Note: every value here is a machine-learned estimate of the named method's result; none was calculated or measured. Some random noise has been added.

The estimated r2SCAN value of the segregation energy (minimum dopant energy over interface sites minus its energy within the semiconductor) for the Nb3Sn (relaxed from COD 1523423)/Si(001) heterointerface hosting interstitial Na (remark: an idealized interface) is -1.71 eV.
As for one Co atom adsorbed on the sheet and F on the S sublattice on neighbouring sites in monolayer WS2 (remark: all defects neutral), the pair binding energy with estimated HSE06 comes out at 1.1 eV.
With the estimated r2SCAN functional, the separation energy per unit area (after relaxation, impurity kept on the side that minimizes the energy) for Pt(111)/CaF2(111) (fluorite structure) with S at 0.62 monolayer coverage between film and substrate (remark: not checked against measurements) works out to 0.1 J/m².
Next is substitutional In on the Ge site with one vanadium atom in an interstitial position as its nearest neighbour in SiGe, ordered as zinc blende (the real alloy is random), where estimated HSE06 puts the neutral-pair binding energy (positive when the pair is more stable than its separate neutral parts) at 1.56 eV.
Result for W-ended WC(0001) (tungsten carbide structure) coated with RuAl(110), with Cl at 3.4 atoms per nm² at the boundary (remark: not checked against measurements), estimated r2SCAN level, interfacial work of separation: 1.0 J/m².
Here the relaxed film-substrate work of separation for Sb(0001)/cubic perovskite-type KMgF3(110) with 3.8 atoms of O per square nanometre between film and substrate (remark: this method failed a lab check: a work of adhesion's change between two substrates) is given by estimated r2SCAN+rVV10 as 0.3 J/m2.
The predicted relaxed film-substrate work of separation for the Pd(111)-on-Pt-ended delafossite-type PtCoO2(0001) interface carrying 1.3e15 O atoms per square centimetre (remark: not checked against measurements), using estimated r2SCAN, is 2.7 J/m2.
[estimated r2SCAN] The bulk-to-interface segregation energy for an interstitial S atom at an interface site in the Yb3Si5/Ge(001) stack (remark: an idealized interface) is -1.7 eV.
The estimated HSE06 value of the neutral-pair binding energy (positive when the pair is more stable than its separate neutral parts) for the Au interstitial paired with interstitial Zr at nearest-neighbour distance in silicon is 1.2 eV.
